Estimates, from a fitted model

For each compound: ML-estimated highest zone-centre phonon frequency [THz]; ML-estimated thermal conductivity λ [W/(m K)]; ML-estimated average atomic volume [Å³]; ML-estimated point of fusion [K]; ML-estimated rigidity [GPa]
FOV, 19, 5.8, 10.68, 1745, 61
P12Gd, 16, 3.46, 20.0, 1010, 29.8
Cs₅GeN₃, 21, 0.85, 29.7, 747, 7.4
rhenium tetrabromide, 8.7, 1.33, 29.3, 582, 7.8
C₄ClN₄Rb, 70, 1.96, 18.57, 389, 4.34
Ag₂B₂S₆Sn, 26, 0.99, 19.61, 906, 15.2
Cu₀.₉₆Zn₀.₀₄Te₂I, 5.3, 1.43, 31.7, 754, 12.3
CaLaI4, 5.3, 0.87, 38.8, 1004, 8.7